Surrogate-model predictions for known or invented materials (not simulated directly).

| crystal | symmetry | method | result |
|---|---|---|---|
| trigonal K<sub>3</sub>As<sub>2</sub>Br<sub>6</sub>Cl<sub>3</sub> | P3m1 | ML-HSE | predicted band gap with spin-orbit coupling 2.53 eV |
| monoclinic CoZnSi<sub>2</sub>O<sub>6</sub> | C2/c | ML-r2SCAN+U and HSE06 | highest polar longitudinal frequency 1138 cm-1 |
| orthorhombic ReLa<sub>2</sub>O<sub>4</sub>Cl<sub>2</sub> | Cmmm | ML-r2SCAN+rVV10 | net moment 0.000 μB per atom |
| tetragonal AlPd<sub>4</sub>Ag<sub>3</sub> | P4/mmm | ML-r²SCAN | resistivity times mean free path along best axis 13.0 ×10⁻¹⁶ Ω m² |
| monoclinic NpBi<sub>2</sub>Cs<sub>3</sub>Se<sub>6</sub> | C2/m | ML-r2SCAN+rVV10 | predicted least direct gap 1.20 eV |
| ErY2CuO6 | P1, #1 | ML-r2SCAN and r2SCAN+rVV10 | birefringence 0.305 |
| monoclinic Te<sub>28</sub>H<sub>26</sub>Ta<sub>2</sub>O<sub>4</sub>Ti | C2 | ML-r2SCAN+rVV10 shifted to the HSE06 gap | refractive index at 589 nm 3.10 |
| monoclinic P<sub>5</sub>Pt<sub>3</sub>Rh<sub>2</sub>Se<sub>6</sub>S<sub>4</sub> | Cm | ML-r²SCAN | daylight through a 10 nm film 34.1 % |
| triclinic C<sub>9</sub>H<sub>10</sub>FNO<sub>5</sub>W | P-1 | ML-r²SCAN | r2SCAN gap without the coupling 2.99 eV |
| hexagonal Al<sub>12</sub>RaO<sub>19</sub> | P6<sub>3</sub>mc | ML-r²SCAN | distance to the next valence band 0.004 eV |
| Sc2ZnSiNi4N2 | Pm | ML-r²SCAN | interband ε2 (1.25 eV) 21.3 |
| monoclinic SnNiLa<sub>2</sub>O<sub>6</sub> | P2<sub>1</sub>/m | ML-r²SCAN | magnon bandwidth 56 meV |
| Ti7Fe3Ni15 | R3m | ML-r²SCAN | interband ε2 (1 eV) 52.7 |
| Ba2NbPt4Ge3 | Cm | ML-r²SCAN | interband ε2 (0.5 eV) 41.9 |
| tetragonal Sb<sub>4</sub>Se<sub>3</sub>S<sub>3</sub> | P4<sub>2</sub>/mnm | ML-r2SCAN+rVV10 | electron density of states mass 0.61 m_e |
| Cs3Bi2Br9 | P-3m1 | ML-r2SCAN + SOC | conduction spin splitting 0.0 meV |